hexagonal manganese bismuth (10-10)/anosovite-type tantalum(V) nitride (001) interface; ML-r2SCAN+rVV10 (remark: this method failed a lab check); separation work: 0.99 J/m²
orthorhombic barium magnesium fluoride (010)/tetragonal Cu2ZnSiTe4(103) interface; ML-r2SCAN+rVV10 (remark: this method failed a lab check); separation work: 0.33 J/m²
tetragonal strontium hydride chloride (001)/cubic calcium sulfide (100) interface; ML-r2SCAN+rVV10 (remark: this method failed a lab check); separation work: 0.46 J/m²
cubic lithium bromide (100)/tetragonal copper gallium diselenide (110) interface; ML-r2SCAN+rVV10 (remark: this method failed a lab check); separation work: 0.31 J/m²
tetragonal Hf2Ge(112)/rhombohedral RbTmO2(10-14) interface; ML-r2SCAN+rVV10 (remark: this method failed a lab check); separation work: 1.50 J/m²
M'-type gadolinium tantalate (001)/trigonal lanthanum oxide (0001) interface; ML-r2SCAN+rVV10 (remark: this method failed a lab check); separation work: 1.60 J/m²
hexagonal praseodymium(0001)/rhombohedral lanthanum aluminate (10-14) interface; ML-r2SCAN+rVV10 (remark: this method failed a lab check); separation work: 1.69 J/m²
cubic boron phosphide (100)/bct indium(101) interface; ML-r2SCAN+rVV10 (remark: this method failed a lab check); separation work: 2.09 J/m²
face-centered cubic lead(111)/cubic iron(111) interface; ML-r2SCAN+rVV10 (remark: this method failed a lab check); separation work: 2.36 J/m²
cubic Ir3Ge7(110)/tetragonal tin(IV) fluoride (001) interface; ML-r2SCAN+rVV10 (remark: this method failed a lab check); separation work: 0.59 J/m²
bct indium(001)/cubic cadmium fluoride (110) interface; ML-r2SCAN+rVV10 (remark: this method failed a lab check); separation work: 0.72 J/m²
trigonal zirconium diselenide (0001)/orthorhombic bismuth vanadate (010) interface; ML-r2SCAN+rVV10 (remark: this method failed a lab check); separation work: 0.29 J/m²